Predictions of a model fitted to DFT:

[ML-HSE06+D3] rhombohedral AsSeBr (R3m): predicted band gap Eg = 1.59 eV